Machine-learning estimates, not calculations

At the surrogate r2SCAN+rVV10 level, Im-3m Fe(100) on Pnnm Bi2O2S(011) (remark: this method failed a lab check: work of separation) shows a work of separation (WoS) of 1.8 J m-2.
At the surrogate r2SCAN+rVV10 level, Pt$_3$Ge(211) [I4/mcm] grown on NbRh$_3$(110) [Pm-3m] shows a work of separation (WoS) of 4.8 J m-2.